Machine-learning estimates, not calculations

I4/mmm In(101) on Fm-3m K2PdCl6(111) by ML-estimated r2SCAN+rVV10 (remark: this method failed a lab check: work of separation) => interfacial work of separation 0.68 J/m2
Fd-3m LaNi2(100) on Pna21 CdP2(100) by ML-estimated r2SCAN+rVV10 (remark: this method failed a lab check: work of separation) => interfacial work of separation 2.04 J/m2
Pd5B2(201) (C2/c) on an YAg(111) (Pm-3m) substrate by ML-estimated r2SCAN+rVV10 => interfacial work of separation 3.53 J/m2
Pd3B(010) (Pnma) on a V(110) (Im-3m) substrate by ML-estimated r2SCAN+rVV10 => interfacial work of separation 4.39 J/m2
BaMg2As2(0001) (P-3m1) on a CdTe(111)B (F-43m) substrate by ML-estimated r2SCAN+rVV10 => interfacial work of separation 0.83 J/m2
Ga(100) (Cmce) on a ZrNi3(10-10) (P6_3/mmc) substrate by ML-estimated r2SCAN+rVV10 => interfacial work of separation 3.15 J/m2
MgAu(110) (Pm-3m) on an InP(110) (F-43m) substrate by ML-estimated r2SCAN+rVV10 (remark: this method failed a lab check: work of separation) => interfacial work of separation 1.29 J/m2
I4/mmm TiAl3(001) on Fd-3m LaRh2(100) by ML-estimated r2SCAN+rVV10 => interfacial work of separation 4.19 J/m2
Li(110) (Im-3m) on a Pt2Si(101) (I4/mmm) substrate by ML-estimated r2SCAN+rVV10 => interfacial work of separation 2.69 J/m2
Pd7Se2(10-1) (P2_1/c) on a MgS(100) (Fm-3m) substrate by ML-estimated r2SCAN+rVV10 (remark: this method failed a lab check: work of separation) => interfacial work of separation 1.05 J/m2
WC(10-10) (P-6m2) on a HgF2(111) (Fm-3m) substrate by ML-estimated r2SCAN+rVV10 (remark: this method failed a lab check: work of separation) => interfacial work of separation 1.28 J/m2
RuO2(110) (P4_2/mnm) on a Tm(0001) (P6_3/mmc) substrate by ML-estimated r2SCAN+rVV10 => interfacial work of separation 6.02 J/m2
CuPd(110) on Zr-ended CaZrO3(010) (orthorhombic perovskite structure) by ML-estimated r2SCAN+rVV10 (remark: this method failed a lab check: a work of adhesion's change between two substrates) => interfacial work of separation 1.39 J/m2
CoGa(110) (Pm-3m) on a ScAs(100) (Fm-3m) substrate by ML-estimated r2SCAN+rVV10 => interfacial work of separation 1.72 J/m2
PtCoO2(0001) (R-3m) on a ScPt3(111) (Pm-3m) substrate by ML-estimated r2SCAN+rVV10 => interfacial work of separation 5.42 J/m2
ZrTe2(0001) (P-3m1) on a ZnWO4(110) (P2/c) substrate by ML-estimated r2SCAN+rVV10 (remark: this method failed a lab check: work of separation) => interfacial work of separation 0.33 J/m2
Pa-3 PdSb2(100) on I4/mcm Ni2B(101) by ML-estimated r2SCAN+rVV10 => interfacial work of separation 2.21 J/m2
Ti4O5(001) (I4/m) on a ThSe(100) (Fm-3m) substrate by ML-estimated r2SCAN+rVV10 => interfacial work of separation 1.06 J/m2
Tm(10-10) (P6_3/mmc) on a P(010) (Cmce) substrate by ML-estimated r2SCAN+rVV10 (remark: this method failed a lab check: work of separation) => interfacial work of separation 2.54 J/m2
Pb(001)/B-terminated rhombohedral MoB2-structured MoB2(0001) stack by ML-estimated r2SCAN+rVV10 (remark: this method has passed no lab check, and failed one on pairs that react) => interfacial work of separation 1.43 J/m2
ScPd3(111) (Pm-3m) on a VN(100) (Fm-3m) substrate by ML-estimated r2SCAN+rVV10 => interfacial work of separation 2.23 J/m2
Cu(111) (Fm-3m) on a NiAl(111) (Pm-3m) substrate by ML-estimated r2SCAN+rVV10 => interfacial work of separation 3.35 J/m2
YGe(010) (Cmcm) on a NbB2(10-11) (P6/mmm) substrate by ML-estimated r2SCAN+rVV10 => interfacial work of separation 2.69 J/m2
TaNi3(010) (Pmmn) on a PdTe2(0001) (P-3m1) substrate by ML-estimated r2SCAN+rVV10 => interfacial work of separation 2.68 J/m2
TbZn(111) (Pm-3m) on a Ti3InN(111) (Pm-3m) substrate by ML-estimated r2SCAN+rVV10 => interfacial work of separation 2.9 J/m2
HfH2(101) (I4/mmm) on an AlGa3N4(010) (Cm) [wurtzite (11-20)] substrate by ML-estimated r2SCAN+rVV10 (remark: this method failed a lab check: work of separation) => interfacial work of separation 1.99 J/m2
I-42d AgGaTe2(101) on Cmce KO(010) by ML-estimated r2SCAN+rVV10 => interfacial work of separation 0.32 J/m2
Ag(100) (Fm-3m) on a Mo3Si(100) (Pm-3n) substrate by ML-estimated r2SCAN+rVV10 => interfacial work of separation 2.55 J/m2
ScSe(100) (Fm-3m) on a LaOBr(001) (P4/nmm) substrate by ML-estimated r2SCAN+rVV10 (remark: this method failed a lab check: work of separation) => interfacial work of separation 0.26 J/m2
Bi(0001)/rock salt-structured TaC(001) stack by ML-estimated r2SCAN+rVV10 (remark: this method has passed no lab check, and failed one on pairs that react) => interfacial work of separation 0.77 J/m2
CoPt(101) (P4/mmm) on a CaTe(100) (Fm-3m) substrate by ML-estimated r2SCAN+rVV10 (remark: this method failed a lab check: work of separation) => interfacial work of separation 1.4 J/m2
TaSb2(001) (C2/m) on a Si3Ge(210) (P-4m2) [diamond structure (310)] substrate by ML-estimated r2SCAN+rVV10 (remark: this method failed a lab check: work of separation) => interfacial work of separation 2.65 J/m2